Q: What does ML-r²SCAN give for CaSb2O3(PO4)2 [C2/c] (remark: without LO-TO splitting)?
A: The top zone-centre optical mode is 1158 cm^-1.

Q: What does ML-r²SCAN give for largely disordered ZrV on amorphous HfSiO4 (remark: a learned potential made the glass; this method failed a lab check)?
A: The eWF is 3.86 eV.

Task: estimate the ML-r²SCAN+rVV10 with HSE06 band edges result for MgAl2O4(110) deposited on cubic SrZrO3(100), coincidence cell 3.
Answer: valence band discontinuity ΔEv (positive if higher in MgAl2O4) -0.97 eV

Task: estimate the ML-r²SCAN result for intermetallic Ti6Pt7Ga16 [Fm-3m, #225].
Answer: plasma frequency 2.26 eV

Q: What does ML-r²SCAN+rVV10 with HSE06 band edges give for MgAl2C2(0001) deposited on trigonal GeO2(10-11)?
A: The valence band discontinuity ΔEv (positive if higher in MgAl2C2) is 4.06 eV.

Task: estimate the ML-r²SCAN+U result for BaCaVO(SiO4)2 [P21/c, #14].
Answer: hole effective mass mp* 13.6 m_e

Task: estimate the ML-r²SCAN result for aluminum hafnium oxide (Al2HfO5) [Cmcm, #63].
Answer: r2SCAN high-frequency relative permittivity 3.37

Q: What does ML-r²SCAN+rVV10 give for Cs2Mg2Te3 [C2/c] (temperature: 300)?
A: The direction-averaged phonon thermal conductivity of the isotopically pure crystal at 300 K from the Boltzmann transport equation with r2SCAN is 0.51 W/m-K.

Task: estimate the ML-HSE result for NaTa(AsO4)2 [C2/m, #12].
Answer: estimated band-gap energy 4.56 eV

Q: What does ML-r²SCAN give for the (10-10) face of yttrium germanide (Y3Ge5) [P-62c, #190]?
A: The work function φ is 3.79 eV.

Task: estimate the ML-HSE result for the point defect H_i in yttrium scandium beryllium nitride (YScBe3N4) [Pm, #6] (remark: further charges may be stable).
Answer: trap level Et − Ev (0/+1) 2.17 eV

Q: What does ML-r²SCAN give for a dilute Mn solute in Ta [P63/mmc]?
A: The solution energy relative to the elemental solute is 0.19 eV.